A machine-learned model estimated all of the following values to approximate the stated functional; they are not calculations or measurements. Some random noise has been added.

The surrogate r2SCAN+rVV10 number for the relaxed work of separation of an overlayer of Bi(0001) on GaN(10-10) (wurtzite structure) with 9.1e14 atoms/cm² of Cl at the buried interface (remark: this method failed its lab check) is about 0.90 J/m2.
Density functional theory with surrogate HSE06 puts the binding energy for a defect pair in Cu2O (Pn-3m) with a single S interstitial next to the Ge-on-Cu substitution (remark: all defects neutral) at 2.20 eV.
Surrogate HSE06 | H occupying one O site adjacent to one Sc atom in place of a host Y atom in bixbyite Y2O3 | association energy (energy released on pairing, with all species neutral) | 0.1 eV
As for one O atom in an interstitial position immediately neighbouring a substitutional Fe atom in Si (Fd-3m) (remark: all defects neutral), the defect-defect binding energy with surrogate HSE06 comes out at about 0.7 eV.
The surrogate HSE06 value of the pair binding strength (energy by which the neutral pair lies below its separate neutral constituents) for a single S vacancy adjacent to one Mo atom in place of a host W atom in monolayer WS2 is about 0.7 eV.
When the nearest-neighbour pair of one Zr atom in an interstitial position and a single Na interstitial in cubic BN (remark: all defects neutral) is treated with surrogate HSE06, the binding energy is 3.3 eV.
Question: For one B atom in an interstitial position at the interface between Ir2Si and Si(111) (remark: an idealized interface), what is the dopant segregation energy in surrogate r2SCAN? Answer: -3.94 eV.
The surrogate HSE06 result for the pair dissociation energy (energy needed to split the neutral pair into isolated neutral defects) of a complex of interstitial Zn and vanadium occupying one C site at nearest-neighbour separation in C is 4.7 eV.
Surrogate HSE06 predicts the incremental interstitial binding energy for the complex formed when Au at an interstitial site joins a vacant site bordered by four P in substitutional positions in germanium (remark: all defects neutral) to be 3.7 eV.
The surrogate r2SCAN value of the segregation energy (best interface site versus semiconductor bulk, negative values favour pile-up) for the H_i defect where TiB2 meets Si(111) (remark: an idealized interface) is -0.9 eV.
For the defect-pair binding energy for the first-neighbour pair formed by Ag at an interstitial site and the Cd_Si substitutional defect in Si (remark: all defects neutral), the surrogate HSE06 value is 1.5 eV.
For reference, the surrogate HSE06 capture energy (drop in energy on adding one neutral interstitial to the neutral cluster) for a vacancy whose nearest neighbours include four Al in Ge (Fd-3m) after capturing the Co_i defect is about 2.0 eV.
